Estimated by a model fitted to DFT

Calculations on the first-neighbour pair formed by the Li_i defect and a vacancy left by a missing O atom in monoclinic HfO2 with ML-estimated HSE06 (remark: shallow levels aren't counted) yield a location of ε(+3/+1) above the valence band edge of 3.4 eV.
Calculations on the Fe_Al-Fe_Al pair in α-Al2O3 (R-3c) with ML-HSE06 yield a binding energy for all-neutral constituents of 0.29 eV.